Rough figures, taken from calculations and perturbed at random

monoclinic HfO2, Y on Hf's site next to interstitial H | approximate HSE06 | pair binding energy (Y_Hf(0) + H_i(+1) → Y_Hf–H_i(+1)) 0.35 eV
monoclinic ZrO2, single Mg atom replacing Zr next to the Cl-on-O substitution | approximate HSE06 | complex binding energy for total charge -1 1.73 eV
wurtzite AlN, C on N's site next to Ti on Al's site | approximate HSE06 | binding energy of the +1 complex 0.11 eV
rutile (TiO2), substitutional Nb on the Ti site adjacent to Ga at a site normally held by Ti | approximate HSE06 (remark: sensitive to the host's soft mode) | binding energy (positive if they attract) (Fermi level at mid-gap) 0.07 eV